Estimated by a model fitted to DFT

When a complex of an Al-on-Si substitution and an Al-on-Si substitution in 4H-carborundum is calculated with ML-predicted hybrid DFT (HSE06), the pairing energy (Al_Si^{-1} + Al_Si^{0} → (Al_Si–Al_Si)^{-1}, positive means attraction) is 0.15 eV.
We ran ML-predicted hybrid DFT (HSE06) on a complex of a Na-on-Ga substitution and a Be-on-Ga substitution in wurtzite gallium(III) nitride and found that its pairing energy (Be_Ga^{-1} + Na_Ga^{-1} → (Be_Ga–Na_Ga)^{-2}, positive means attraction) is 0.14 eV.
When As on O's site next to interstitial Fe in monoclinic HfO2 (P21/c) is calculated with ML-hybrid DFT (HSE06), the pairing energy (As_O^{+1} + Fe_i^{+1} → (As_O–Fe_i)^{+2}, positive means attraction) is 1.22 eV.
We ran surrogate hybrid DFT (HSE06) on a complex of a F interstitial and an O vacancy defect in α-quartz silicon dioxide (P3221, No. 154) and found that its pairing energy (neutral pair from neutral constituents, positive means attraction) is 3.03 eV.
When a complex of a Zr vacancy defect and a S-on-O substitution in baddeleyite (zirconium oxide) is calculated with surrogate hybrid DFT (HSE06), the pairing energy (S_O^{+4} + Vac_Zr^{0} → (S_O–Vac_Zr)^{+4}, positive means attraction) is 7.23 eV.